La3SrSb4 in Cmmm by ML-r2SCAN+rVV10 → universal anisotropy index 2.76
SbMoO4Cl in Pca21 by ML-HSE06 hybrid DFT → estimated band gap with spin-orbit coupling 3.20 eV
ZnTeAs2(102) slab in I-42d by ML-r2SCAN+rVV10 → tensile surface stress averaged over directions 0.36 N/m
ZrTi4Se8 in R-3m by ML-r2SCAN meta-GGA → sunlight absorbed by an opaque piece 60.0 %
Y2Fe2Ge2C in C2/m by ML-r2SCAN meta-GGA → magnetisation 0.002 T
Ca5As2Te4 in R-3m by ML-r2SCAN+rVV10 → longitudinal sound speed 4.12 km/s
Lu3CuO6 in Ibca by ML-r2SCAN+U shifted to the HSE06 gap → direct absorption at 589 nm 0.1 per μm
CsCeTa2O7 in P4/mmm by ML-r2SCAN+U shifted to the HSE06 gap → refractive index at 589 nm 1.97
TaNbN3 in Pmmn by ML-r2SCAN meta-GGA → vibrational free energy (200 K) 63.7 meV/atom
La11Mg2Sc3Ge3Au7 in R3 by ML-r2SCAN meta-GGA → elastic constant (C44) 22.4 GPa
HoRuSiH in P4/nmm by ML-HSE06 hybrid DFT (remark: 4f moments left out) → magnetic moment 0.000 μB/atom
Zr4CuAlN2 in P-6m2 by ML-r2SCAN meta-GGA → longitudinal sound speed 6.41 km/s